# Properties predicted by machine learning for real and hypothetical materials

Q: What does ML-r2SCAN meta-GGA give for V2La5O12 [C2/m, No. 12]?
A: The highest phonon frequency is 745 cm-1.

Task: estimate the ML-r2SCAN meta-GGA result for TiGaAgO4 [P4/nmm, No. 129].
Answer: highest phonon frequency 884 cm-1

Q: What does ML-r²SCAN+U give for chromium phosphate (CrPO4) [I4_1md, No. 109]?
A: The highest phonon frequency is 1187 cm-1.

Task: estimate the ML-r2SCAN meta-GGA result for Sn2Cu4Sr [I4/mcm, No. 140].
Answer: highest phonon frequency 221 cm-1

Task: estimate the ML-r2SCAN meta-GGA result for RbAuSe2O8 [P-1, No. 2].
Answer: highest phonon frequency 967 cm-1

Task: estimate the ML-r²SCAN+rVV10 result for La2RbKTe4 [R3, No. 146].
Answer: highest phonon frequency 162 cm-1

Task: estimate the ML-r2SCAN meta-GGA result for Ba3LaInO6 [P1].
Answer: highest phonon frequency 537 cm-1

Task: estimate the ML-r2SCAN meta-GGA result for SnCa4Te5 [P-3m1, No. 164].
Answer: highest phonon frequency 221 cm-1